Machine-learned estimates follow: all values approximate what the named method would give, and none is a calculation or measurement. Some random noise has been added.

Based on ML-estimated HSE06, the binding energy (neutral pair relative to its separate neutral parts, positive if bound) for the first-neighbour pair formed by one Li atom in an interstitial position and the In_Si substitutional defect in SiGe, ordered as zinc blende (the real alloy is random) is estimated at 1.4 eV.
The association energy (energy released on pairing, with all species neutral) that ML-estimated HSE06 assigns to the Mg-on-Si substitution and the Y_Ge substitutional defect side by side in SiGe, ordered as zinc blende (the real alloy is random) is 2.4 eV.
For the segregation energy (minimum dopant energy over interface sites minus its energy within the semiconductor) for the Gd3Si5/Ge(111) interface with Te at a site normally held by Ge (remark: an idealized interface), the ML-estimated r2SCAN value is -2.0 eV.
Next is a complex of one vacancy and three Al on adjoining lattice sites in silicon with an interstitial W atom attached, where ML-estimated HSE06 puts the capture energy (drop in energy on adding one neutral interstitial to the neutral cluster) at 2.8 eV.
Note on the 1NN complex of a single N interstitial with Ta occupying one Si site in Si (remark: all defects neutral): binding energy with ML-estimated HSE06 is 2.9 eV.
The ML-estimated r2SCAN+rVV10 value of the work of separation (relaxed, with the impurity staying on whichever surface gives the lower energy) for the interface between CuPd(110) and La2SiO5(-101) (X1 oxyorthosilicate structure) containing B at an areal density of 12.4 nm^-2 (remark: this method failed a lab check: a work of adhesion's change between two substrates) is about 1.3 J/m².
Within the ML-estimated r2SCAN approximation, the relaxed work of separation for W(110)/rock salt-type NaF(001) with a sheet density of 1.1e15 Al atoms per cm² between film and substrate (remark: not checked against measurements) takes the value 0.44 J/m2.
The ML-estimated HSE06 binding energy for an extra Cr atom between lattice sites as a nearest neighbour of Sc at an interstitial site in silicon (remark: all defects neutral) is about 0.9 eV.
According to ML-estimated HSE06, the pair dissociation energy (energy needed to split the neutral pair into isolated neutral defects) for the 1NN complex of Cu substituting for Hf with a single P atom replacing O in hafnon, HfSiO4 equals 4.9 eV.
Next is an extra Al atom between lattice sites paired with the As-on-Ge substitution at nearest-neighbour distance in SiGe (F-43m), where ML-estimated HSE06 puts the pair binding strength (energy by which the neutral pair lies below its separate neutral constituents) at 0.45 eV.
The ML-estimated r2SCAN data give the bulk-to-interface segregation energy for an extra Ag atom between lattice sites at the interface of NbB2 on Ge(001) (remark: an idealized interface) as -2.0 eV.
Here the defect-pair binding energy (all species neutral, positive for attraction) for the Na interstitial as a nearest neighbour of Te occupying one Ge site in Ge (Fd-3m) is given by ML-estimated HSE06 as about 0.3 eV.
ML-estimated r2SCAN+rVV10 predicts the relaxed work of separation (impurity left on the energetically preferred surface) for a film of Pb(111) on B-ended VB2(0001) (aluminium diboride structure) with 0.57 ML of O at the interface (remark: this method has passed no lab check, and failed one on pairs that react) to be about 1.1 J/m².
For Hf at an interstitial site at the interface of V on Ge(001) (remark: an idealized interface), ML-estimated r2SCAN gives the solute segregation energy (energy with the dopant at its preferred interface site less that with it in the semiconductor) as about -3.15 eV.
Our ML-estimated r2SCAN estimate of the segregation energy for the vanadium interstitial at the buried interface of Au2Ga (relaxed from COD 1510410)-covered Si(110) (remark: an idealized interface) is -1.6 eV.
For the 1NN complex of C on the Ca sublattice with an interstitial Li atom in CaF2, ML-estimated HSE06 gives the neutral binding energy (referenced to the two isolated neutral defects, positive if pairing is favoured) as 2.90 eV.
In the ML-estimated HSE06 description of the Sb-on-Ti substitution as a nearest neighbour of the Cl-on-O substitution in tetragonal SrTiO3 (remark: all defects neutral), the pairwise binding energy is 0.21 eV.
